These calculated values have been blurred a little, so none is exact.

Modelling Ga substituting for Si in plane 4 (site 4, 4 Si neighbors) at the a-Ti0.33Si0.67/Si interface, sample 1 with approximate HSE06+SOC, one finds that the shift of the electron barrier is about 0.7 eV.
Note that the approximate HSE06+SOC shift of the electron barrier for the selenium impurity replacing germanium at site 12, surrounded by 4 Ti and 2 Ge, inside the amorphous Ti0.50(Si,Ge)0.50 film contacting Si0.5Ge0.5 (wide sample 7) is -0.23 eV.
In this work, the shift of the electron barrier for Ga substituting for Si in plane 2 (site 2, 4 Si neighbors) at the a-Ti0.33Si0.67/Si interface, sample 4 at the approximate HSE06 (VASP, unrelaxed, k points: 2) level is about 0.54 eV.
System: Ga_Si at the a-Ti0.33(Si,Ge)0.67/Si0.5Ge0.5 contact (sample 4, plane 4, site 1, neighbours: 1 Ge, 3 Si); functional: approximate r2SCAN (VASP, unrelaxed); shift of the electron barrier: 0.91 eV.
Q: What is the approximate r2SCAN (VASP, relaxed) shift of the electron barrier for P for Si in plane 2 (site 1, with 2 Ge and 2 Si as neighbours) at a contact of amorphous Ti0.50(Si,Ge)0.50 on Si0.5Ge0.5, sample 15? A: about -0.35 eV.
The approximate HSE06+SOC result for the shift of the electron barrier of the In dopant occupying Si site 2 in plane 1 of an amorphous Co0.50Si0.50 contact to Si (3 Co and 4 Si nearest neighbors, sample 1) is about 0.0 eV.
If approximate HSE06 (Ansatz, unrelaxed) is used for B substituting for Si in plane 3 (site 3, 4 Si neighbors) at the a-Ti0.50Si0.50/Si interface, sample 7, the resulting shift of the electron barrier is about 0.5 eV.
For the shift of the electron barrier of As for Si in plane 1 (site 1, with 2 Ge and 2 Si as neighbours) at a contact of amorphous Ti0.33(Si,Ge)0.67 on Si0.5Ge0.5, sample 2, approximate HSE06 (VASP, unrelaxed) yields -0.4 eV.
The approximate HSE06+SOC functional places the shift of the electron barrier for Ga for Si in plane 4 (site 2, with 4 Si as neighbours) at a contact of amorphous Co0.50Si0.50 on Si, sample 2 at about 0.51 eV.
Note on P in place of Ge in the film of an a-Ti0.50(Si,Ge)0.50-on-Si0.5Ge0.5 contact (site 6 of wide sample 4, coordination 5 Ti + 1 Ge + 1 Si): shift of the electron barrier with approximate HSE06+SOC is 0.10 eV.
With exchange and correlation described by approximate r2SCAN (VASP, relaxed), the shift of the electron barrier for substitutional S on Ge site 5 of plane 3, with 2 Ge and 2 Si nearest neighbors, in wide sample 7 of an amorphous Ti0.50(Si,Ge)0.50 contact to Si0.5Ge0.5 is -0.34 eV.
In approximate r2SCAN (VASP, relaxed), the shift of the electron barrier associated with Al for Si in plane 2 (site 1, with 4 Si as neighbours) at a contact of amorphous Ti0.33Si0.67 on Si, sample 3 is 0.23 eV.
